# Output of a DFT surrogate for materials that may not exist

Calculations on TeGdPt₄(331) (F-43m, No. 216) with ML-r²SCAN yield a γ_surf of 1.1 J m-2.
With ML-r²SCAN, we obtain for the (1-10) surface of Li4WO5 (P-1) a γ_surf of 0.7 J m-2.
With ML-r²SCAN, we obtain for the (60-1) surface of NbFe2Rh3 (C2/m) a γ_surf of 2.3 J m-2.
With ML-r²SCAN, we obtain for SrBeNiO₃(001) (P-1, No. 2) a γ_surf of 0.7 J m-2.
With ML-r²SCAN, we obtain for ZrPbS₄(10-1) (P2/c, No. 13) a γ_surf of 0.2 J m-2.
Calculations on PuPO₅H(001) (Pnma, No. 62) with ML-r²SCAN+U+rVV10 yield a γ_surf of 0.8 J m-2.
Calculations on PdMg₂Sc(100) (F-43m, No. 216) with ML-r²SCAN yield a γ_surf of 1.1 J m-2.
Calculations on the (111) surface of Gd2SrRh (Pnma) with ML-r²SCAN yield a γ_surf of 0.7 J m-2.
With ML-r²SCAN+rVV10, we obtain for InLa₄TlTe₈(0001) (R-3m, No. 166) a γ_surf of 0.2 J m-2.
With ML-r²SCAN, we obtain for the (103) surface of ScGe2W2 (I4/mmm) a γ_surf of 1.4 J m-2.
With ML-r²SCAN, we obtain for Hg₂MgO₂(01-18) (R-3m, No. 166) a γ_surf of 0.5 J m-2.
Calculations on CoLuGe₂(001) (Cmcm, No. 63) with ML-r²SCAN yield a γ_surf of 1.2 J m-2.
With ML-r²SCAN, we obtain for ScAuCa₂O₄(101) (P4/mmm, No. 123) a γ_surf of 0.9 J m-2.
Calculations on AuLiTe₂(100) (C2/m, No. 12) with ML-r²SCAN yield a γ_surf of 0.2 J m-2.
Calculations on the (010) surface of La2ZnSe4S (P2/c) with ML-r²SCAN+rVV10 yield a γ_surf of 0.6 J m-2.
With ML-r²SCAN, we obtain for In₂Zr₆CaN₁₀(10-10) (P6₃/mmc, No. 194) a γ_surf of 1.6 J m-2.